Approximate values: calculated results with some random noise added.

We report the approximate PBE0 binding energy E_b for (Vac_O–Vac_Zr)⁰ from Vac_O²⁺ + Vac_Zr²⁻ (positive if bound) for an oxygen–zirconium divacancy (Vac_O–Vac_Zr) in m-zirconia (remark: the host may rearrange around v_O–v_Zr(0); the host may rearrange around v_Zr(-2); v_Zr can rearrange into a lower defect) as 2.72 eV.
Result for Nb on Hf's site next to interstitial F in monoclinic HfO2 (P21/c) (remark: Nb_Hf–F_i can rearrange into a lower defect; F_i can rearrange into a lower defect), approximate r2SCAN level, binding energy E_b for (Nb_Hf–F_i)²⁻ from Nb_Hf⁻ + F_i⁻ (positive if bound): about 0.15 eV.
Based on approximate PBE0, the binding energy E_b for (N_O–Vac_Ga)⁺ from N_O⁰ + Vac_Ga⁺ (positive if bound) for the N-vacancy pair (N_O–Vac_Ga) in β-gallium oxide (C2/m, No. 12) (remark: N_O–v_Ga(+1) can rearrange into a lower defect; N_O–v_Ga can rearrange into a lower defect; v_Ga(+1) can rearrange into a lower defect; the host may rearrange around v_Ga(+1); v_Ga can rearrange into a lower defect) is estimated at 4.81 eV.
What does approximate PBE0 give for the binding energy E_b for (Ge_Al–Zr_Al)⁰ from Ge_Al⁻ + Zr_Al⁺ (positive if bound) of the Ge-Zr pair (Ge_Al–Zr_Al) in alpha-alumina? about 1.7 eV.
Approximate HSE06 binding energy E_b for E_F at the VBM (positive if bound) for the Sc-vacancy pair (Sc_Mg–Vac_O) in magnesium oxide (Fm-3m, No. 225): about -1.3 eV.
The approximate HSE06 data give the binding energy E_b for E_F at the VBM (positive if bound) for the B-vacancy pair (B_Ga–Vac_Ga) in cubic gallium arsenide (remark: B_Ga–v_Ga can rearrange into a lower defect; v_Ga can rearrange into a lower defect) as about -0.28 eV.
Within approximate PBE0, the binding energy E_b for (Si_Hf–Vac_Hf)³⁻ from Si_Hf⁰ + Vac_Hf³⁻ (positive if bound) for the Si-vacancy pair (Si_Hf–Vac_Hf) in monoclinic hafnium oxide (remark: Si_Hf–v_Hf can rearrange into a lower defect) comes to 2.51 eV.
For the binding energy E_b for (In_Hf–Ti_Hf)⁰ from In_Hf⁰ + Ti_Hf⁰ (positive if bound) of the In-Ti pair (In_Hf–Ti_Hf) in monoclinic hafnium oxide (P2_1/c, No. 14), approximate PBE0 yields about 0.2 eV.
With approximate PBE0, the binding energy E_b for (Vac_Al–Vac_O)⁻ from Vac_Al³⁻ + Vac_O²⁺ (positive if bound) for an aluminum–oxygen divacancy (Vac_Al–Vac_O) in rhombohedral perovskite lanthanum aluminate is about 2.0 eV.
Approximate PBE0 puts the binding energy E_b for (Al_Si–Ti_Si)⁰ from Al_Si⁰ + Ti_Si⁰ (positive if bound) for the Al-Ti pair (Al_Si–Ti_Si) in beta-silicon nitride at 0.11 eV.
Going by approximate PBE0, the binding energy E_b for (C_Al–C_Al)⁰ from C_Al⁰ + C_Al⁰ (positive if bound) for the C-C pair (C_Al–C_Al) in alpha-alumina (R-3c, No. 167) (remark: the host may rearrange around C_Al–C_Al(0); C_Al–C_Al(0) may not be converged) should be about 5.5 eV.
Modelling the B-N pair (B_Mg–N_O) in rock-salt magnesium oxide with approximate r2SCAN, one finds that the binding energy E_b for (B_Mg–N_O)²⁻ from B_Mg⁻ + N_O⁻ (positive if bound) is 1.34 eV.
The predicted binding energy E_b for (Ba_Hf–W_Hf)³⁺ from Ba_Hf⁺ + W_Hf²⁺ (positive if bound) for the Ba-W pair (Ba_Hf–W_Hf) in baddeleyite-type hafnium oxide (remark: the host may rearrange around Ba_Hf–W_Hf(+3); the host may rearrange around Ba_Hf(+1); a lower state of Ba_Hf(+1) may be missing), using approximate r2SCAN, is -0.6 eV.
Applied to W on Hf's site next to interstitial H in HfZrO4 (Pc, an ordered alloy), approximate HSE06 gives the binding energy E_b for (W_Hf–H_i)²⁻ from W_Hf⁻ + H_i⁻ (positive if bound) as about 0.37 eV.
Approximate HSE06 puts the binding energy E_b for (As_Si–F_i)⁰ from As_Si⁺ + F_i⁻ (positive if bound) for the As-F pair (As_Si–F_i) in 4H-silicon carbide (P6_3mc, No. 186) at 0.4 eV.
The predicted binding energy E_b for E_F at the VBM (positive if bound) for the P-S pair (P_C–S_C) in carbon (Fd-3m, No. 227) (remark: P_C–S_C(+3) may not be converged), using approximate HSE06, is about -3.4 eV.
The binding energy E_b for (In_Ga–H_i)⁺ from In_Ga⁰ + H_i⁺ (positive if bound) for the In-H pair (In_Ga–H_i) in wurtzite gallium nitride (P6_3mc, No. 186), according to approximate r2SCAN, is 0.22 eV.
